Estimates, from a fitted model

Columns: ML-estimated bulk modulus K [GPa]; ML-estimated volume per atom [Å³]; ML-estimated Debye temperature θ_D [K]
NaTm(SO4)2: 58 12.5 390
SrZn$_{2}$CrTe$_{2}$O$_{12}$: 81 13.4 364
ytterbium gadolinium tantalum oxide Yb$_{2}$Gd$_{2}$Ta$_{2}$O$_{11}$: 152 12.8 394
Sr$_{2}$Sm(CoO$_{2}$)$_{4}$: 116 12.8 385
HgSe$_{0.6}$S$_{0.4}$: 56 27 150
Tm$_{3}$Si$_{3}$Rh$_{2}$: 124 18.2 326
NaHCl$_{2}$: 15.1 21 244
N$_{2}$Pd$_{0.8}$Pt$_{0.2}$: 186 10.0 441
K$_{2}$CSe (space group P6$_{3}$/mmc, hexagonal): 16.2 29 178
Sb$_{3}$Os (space group Im$\bar{3}$, cubic): 111 24 266
calcium titanium hydride CaTiH$_{6}$: 51 8.6 545
Ba3Sr6HfGeF24: 62 15.5 318
TiSiRh: 192 14.3 423
Ga8N: 67 17.8 273
zinc titanium tin oxide Zn$_{1.92}$Ti$_{0.208}$Sn$_{0.832}$O$_{4}$: 166 11.3 462
zinc magnesium telluride Zn$_{0.8}$Mg$_{0.2}$Te: 47.2 29 214